Machine-learning estimates for real and hypothetical materials (not calculations).

crystal  symmetry  functional  result
monoclinic Al2 Nb1 Pt8  C2/m  ML-DFT-r2SCAN  plasma frequency 3.07 eV
triclinic Au5 Ga2 Sb2  P-1  ML-DFT-r2SCAN  plasma frequency 5.03 eV
hexagonal Ni1 P1 Pa1  P63/mmc  ML-DFT-r2SCAN  plasma frequency 2.09 eV
Zr3Mo2WC3  P4/nmm  ML-DFT-r2SCAN  plasma energy in r2SCAN 4.06 eV
tetragonal Ga1 Mg3 Rh4  P4/mmm  ML-DFT-r2SCAN  plasma frequency 6.29 eV
hexagonal Ga1 Pd14 Sn1  P-62m  ML-DFT-r2SCAN  plasma frequency 3.80 eV
orthorhombic N2 Y3  Fddd  ML-r2SCAN+rVV10  plasma frequency 2.51 eV
La4GaGe2  I-42d  ML-DFT-r2SCAN  plasma frequency 1.55 eV
monoclinic Au1 Bi4 Rh1  C2/m  ML-r2SCAN+rVV10  plasma frequency 4.56 eV
tetragonal Ba1 Ga1 Tm1  I41md  ML-DFT-r2SCAN  plasma frequency 1.28 eV
orthorhombic B4 Cr1 Rh2  Immm  ML-DFT-r2SCAN  plasma frequency 3.32 eV
CeAl2AmO6  Imm2  ML-r2SCAN+U  plasma frequency 0.47 eV
orthorhombic Co5 Fe6 W1 Y1  Imm2  ML-DFT-r2SCAN  plasma frequency 2.68 eV
cubic Ni3 Pd4 Ta2  Fm-3m  ML-DFT-r2SCAN  plasma frequency 2.92 eV
Cr2SnSe5  Cmmm  ML-DFT-r2SCAN  plasma energy in r2SCAN 1.10 eV
OCuZn3  Cmcm  ML-DFT-r2SCAN  plasma frequency 5.11 eV
FeOCd  C2/m  ML-r2SCAN+rVV10  plasma frequency 3.21 eV
hexagonal In3 Ir1 Pt2 Y3  P-62m  ML-DFT-r2SCAN  plasma frequency 3.71 eV
TaWOsB  Cmc21  ML-DFT-r2SCAN  plasma frequency 3.64 eV
triclinic Ag1 Cu2 Pd1 Si4 Y2  P1  ML-DFT-r2SCAN  plasma frequency 4.25 eV
orthorhombic Ir3 Y2 Zr5  Cmc21  ML-DFT-r2SCAN  plasma frequency 2.17 eV
hexagonal Co1 Pt3 Tc2 Zr3  P63mc  ML-DFT-r2SCAN  plasma frequency 2.29 eV
orthorhombic Bi4 Pr3 Zr1  Pmmn  ML-r2SCAN+rVV10  plasma frequency 2.64 eV
La2Ni2Al  Immm  ML-DFT-r2SCAN  plasma frequency 3.53 eV
tetragonal N9 Ta1 Zr8  I4/mmm  ML-DFT-r2SCAN  plasma frequency 7.44 eV
triclinic Au5 Co3 Cr6 Mg3 Sr3  P-1  ML-DFT-r2SCAN  plasma frequency 1.82 eV
cubic Ge3 Ni4 P1 Y2  F-43m  ML-DFT-r2SCAN  plasma frequency 4.26 eV
orthorhombic Co2 Cu3 Mg3  Cmcm  ML-DFT-r2SCAN  plasma frequency 3.86 eV
trigonal Cu1 Ir2 Pt2  P-3m1  ML-DFT-r2SCAN  plasma frequency 6.68 eV
ZrPt9In2  P4/mmm  ML-DFT-r2SCAN  plasma frequency 3.51 eV
Ca3MgIn4  P4/mmm  ML-DFT-r2SCAN  plasma frequency 5.69 eV
cubic Bi1 Hf1 Ir2 Sn1 Ti2  F-43m  ML-DFT-r2SCAN  plasma frequency 2.01 eV